# Output of a DFT surrogate (not simulated directly)

[ML-r²SCAN] Ca in an hcp Co matrix (T = 700 K): free energy of segregation to grain boundaries = -1.4 eV
[ML-r2SCAN+rVV10] monolayer ZrS3 on Td-WTe2: unrelaxed work of separation = 0.3 J/m²
[ML-r²SCAN] MgC4N(100) surface [C2/c, No. 15]: adsorption energy of H by r2SCAN = 0.3 eV
[ML-r²SCAN] Sr2B6Te13 [R3, No. 146], neutral tellurium vacancy, Te-rich growth conditions: defect formation energy = 0.9 eV
[ML-r²SCAN] 4H-SiC(0001) covered by Cu2Sb: interface energy = 1.7 J/m²
[ML-r²SCAN] amorphous Zr35H65 at 1.882 g/cm³ (remark: a learned potential made the glass): static dielectric constant = 16
[ML-DD-RSH-CAM with spin-orbit coupling] Si5Se6S4 [R32, No. 155]: predicted band gap = 4.3 eV
[ML-r2SCAN+rVV10 with HSE06 band edges] Fm-3m NaCl(100) deposited on Fm-3m SrTe(100): valence offset (film less substrate) = -3.6 eV
[ML-r²SCAN] K3Si3Ru3PtC4O12 [P-1]: predicted band gap = 0.4 eV
[ML-r2SCAN+rVV10 with HSE06 band edges] Sn(100)/CdF2(111) stack: electron barrier = 0.3 eV
[ML-r2SCAN+rVV10] amorphous Ge23In31Te46 (remark: a learned potential made the glass): Young's modulus = 32 GPa
[ML-HSE] Li4Tl4Sb2As3N3 [P2, No. 3]: predicted band gap = 0.4 eV